A fitted model's guesses for known or invented materials

When LuSc(AsO3)2 in P21 is calculated with ML-r²SCAN, the electron band mass is 1.81 mₑ.

We ran ML-r²SCAN on W3Mo3InZnCa2 in Cmcm and found that its G is 47.5 GPa.

We ran ML-r2SCAN+rVV10 on TiCsSbO4 in P21/m and found that its predicted E_gap is 3.55 eV.

When Ru3HfSc2 in P-3m1 is calculated with ML-r²SCAN, the G is 78 GPa.

We ran ML-r²SCAN on SnZnNb4LaGe3 in P63/mmc and found that its electrical resistivity at 300 K is 59 micro-ohm cm.

When trigonal lanthanum oxide (0001) on top of hexagonal lanthanum fluoride selenide (0001) is calculated with ML-r2SCAN+rVV10 (remark: this method failed a lab check), the W_sep is 1.23 J m⁻².

We ran ML-r²SCAN on Zr5Ir3 in P63/mcm and found that its average linear thermal expansion coefficient at 300 K is 8.3 ppm/°C.

We ran ML-r²SCAN on Pd3Au4 in C2/m and found that its predicted E_gap is 0.00 eV.

When amorphous SiO2/HfO2 with an oxide layer of 50% La and 50% Rb is calculated with ML-r²SCAN (remark: a learned potential made the glass; this method failed a lab check; the HfO2 is largely crystalline), the threshold voltage shift ΔVth is -1.364 V.

When In6HfSc5 in Pm is calculated with ML-r²SCAN, the Drude plasma frequency calculated with r2SCAN is 2.95 eV.

We ran ML-r²SCAN on an iodine atom occupying a silicon lattice site (ISi) in silica in P3221 (remark: further charges may be stable) and found that its (−/0) level relative to the valence band maximum is 4.07 eV.

We ran ML-r2SCAN+rVV10 on magnesium tungstate (−111) (wolframite type) with a CuAu (101) overlayer (remark: this method failed a lab check) and found that its W_sep is 0.63 J m⁻².

We ran an ML model of the study of adsorption in HSE06 (starting from r2SCAN+rVV10's structures) on a (110)-oriented MgBa2N2 surface in I4/mmm and found that its energy of adsorption of CO from the Heyd–Scuseria–Ernzerhof (HSE06) functional is -1.53 eV.

When the (110) surface of Bi3Ta12SbO36 in Cm (from the bulk band edges) is calculated with ML-HSE, the ionization energy is 7.67 eV.

When LuEr8La3C2N6 in P312 is calculated with ML-PBEsol with spin–orbit coupling, the electrical resistivity at 300 K is 45.4 micro-ohm cm.

When the junction between β-Al0.5In0.25Ga1.25O3 and β-(AlxIn1−x)2O3 (x = 0.75), (010) orientation, at the in-plane lattice constant of β-Al1.5Ga0.5O3 is calculated with an ML model of a dielectric-dependent hybrid with spin–orbit coupling (remark: this method failed a lab check), the band offset CBM(β-Al1.5In0.5O3) − CBM(β-Al0.5In0.25Ga1.25O3) is 0.57 eV.

We ran ML-r2SCAN on a learned potential's paths on migration of the zinc interstitial in ordered Mg0.25Cd0.25Zn0.5Te in I-4 (ion charge: 1, path: the easiest) and found that its activation energy for migration is 0.61 eV.

We ran an ML model of a dielectric-dependent hybrid with spin–orbit coupling on the junction between BiGaO3 and calcium hafnate, (001) orientation, at the in-plane lattice constant of LaScO3 (remark: this method failed a lab check) and found that its band offset VBM(BiGaO3) − VBM(CaHfO3) is 1.24 eV.

When the (100) surface of LaPt2 in Fd-3m is calculated with ML-r2SCAN+rVV10, the γ_surf is 1.55 J m⁻².

We ran ML-HSE06 with spin–orbit coupling on the junction between AlxGa1−xAs (x = 0.75) and Zn0.25Mg0.75S0.875Te0.125, (001) orientation, at the in-plane lattice constant of AlP (remark: this method failed a lab check) and found that its band offset VBM(Al0.75Ga0.25As) − VBM(Zn0.25Mg0.75S0.875Te0.125) is 1.23 eV.

We ran ML-r²SCAN on YNaS4 in P4/nbm and found that its bulk modulus B is 52 GPa.

When the junction between Ge1−xSnx (x = 0.0625) and Sn1−xBx (x = 0.40625), (001) orientation, at the in-plane lattice constant of Si0.3125Ge0.6875 is calculated with ML-HSE06 with spin–orbit coupling (remark: this method failed a lab check), the band offset CBM(Sn0.59375B0.40625) − CBM(Ge0.9375Sn0.0625) is -0.05 eV.

We ran ML-r²SCAN on a Sc3Tc gate electrode on zirconia (remark: a learned potential made the glass; this method failed a lab check) and found that its effective work function of the metal on the dielectric is 3.57 eV.

We ran ML-HSE06 with spin–orbit coupling on the junction between CdS0.375Se0.5625Te0.0625 and gallium antimonide, (001) orientation, at the in-plane lattice constant of ZnTe (remark: this method failed a lab check) and found that its band offset VBM(CdS0.375Se0.5625Te0.0625) − VBM(GaSb) is -1.45 eV.

When a (001)-oriented ordered In1.5Al0.5S3 surface in I41/amd is calculated with ML-r²SCAN, the ionization energy is 6.20 eV.

When Na2Ca2Zn3Sn6Au7 in R3m is calculated with ML-r²SCAN, the plasma frequency is 4.60 eV.

When Fd-3m YIr2(111) on R32 Ni3S2(10-11) is calculated with ML-r2SCAN+rVV10 (remark: this method failed a lab check), the W_sep is 2.92 J m⁻².

We ran ML-r2SCAN+rVV10 on Im-3m Li(110) on P21/c SrBiO3(10-1), fit 2 (remark: this method failed a lab check) and found that its W_sep is 3.65 J m⁻².

When K2PuNiMoO8 in P2 (at 300 K) is calculated with ML-r2SCAN+U, the kL (no isotope scattering) is 2.19 W/(m K).

We ran ML-r²SCAN on amorphous Co-Hf-Fe-Zr (40 at.% Hf, 7 at.% Fe and 3 at.% Zr, balance Co) (remark: a learned potential made the glass) and found that its density is 11.86 g/cm³.

When RuAl(110) on Hf-ended SrHfO3(101) (orthorhombic perovskite structure) is calculated with ML-r2SCAN+rVV10 (remark: this method failed a lab check), the W_sep is 1.62 J m⁻².

We ran ML-r2SCAN+rVV10 with HSE06 band edges on Cmc21 Y3GaO6(110) on P42/mnm MnO2(100) and found that its band offset VBM(Y3GaO6) − VBM(MnO2) is 0.23 eV.